Machine-learning estimates, not calculations

ML-HSE06 run on ZrO2 (P42/nmc), vacancy-mediated silicon diffusion, tetragonal, on Zr's site, paired with a vacancy of Zr, charge -4 finished: hopping barrier for long-range diffusion = 3.58 eV
surrogate HSE06 run on wurtzite GaN (P63mc), one Fe atom in an interstitial position adjacent to one Br atom in place of a host N atom finished: complex binding energy for total charge +2 = 0.16 eV
estimated HSE06 run on α-Al2O3, W_Al substitution beside lithium at an aluminum site finished: charge-conserving binding energy for Li_Al(-2) + W_Al(-1) → Li_Al–W_Al(-3) = -0.71 eV
ML-HSE06 run on hexagonal BN, Ge at a B site next to a Ge_B substitution finished: reaction energy gain for Ge_B(0) + Ge_B(0) → Ge_B–Ge_B(0) = 1.33 eV
ML-HSE06 run on hafnon, HfSiO4, Nb on Hf's site next to a vacancy of O finished: binding energy (positive if they attract) (Nb_Hf(+1) + v_O(+2) → Nb_Hf–v_O(+3)) = -0.52 eV
ML-estimated HSE06 run on α-quartz SiO2 (P3221), nearest-neighbor pair of a Be_i interstitial and substitutional zirconium on the silicon sublattice finished: fixed-charge binding energy for Zr_Si(-1) + Be_i(0) → Zr_Si–Be_i(-1) = 0.63 eV
ML-HSE06 run on InGaZnO4 (P2/m), Sr_Zn-Zn_i pair, an ordered alloy (remark: shallow levels aren't counted) finished: thermodynamic charge transition level (+3/+2) from the valence band = 0.2 eV
surrogate HSE06 run on zinc-blende InP, complex of Ba in place of one In atom and a C interstitial finished: binding energy (Fermi level at the conduction band's bottom) = 0.36 eV
ML-HSE06 run on zinc-blende SiC, B on the Si sublattice paired with the S_C substitutional defect at nearest-neighbour distance finished: binding energy (positive if they attract) (Fermi level at mid-gap) = 2.1 eV
estimated r2SCAN run on C, Si_int in the +2 charge state, diamond-cubic finished: energy barrier for diffusion (excluding formation) = 2.56 eV
estimated HSE06 run on sinoite (Si2N2O), complex of Ni at an interstitial site and the C_N substitutional defect at nearest-neighbour separation (remark: shallow levels aren't counted) finished: +1/0 level relative to the VBM = 1.88 eV
ML-predicted HSE06 run on polar orthorhombic HfO2 (Pca21), 1NN complex of the Co interstitial with one S atom in place of a host O atom finished: binding energy (attraction positive) for S_O(+2) + Co_i(+2) → S_O–Co_i(+4) = -0.32 eV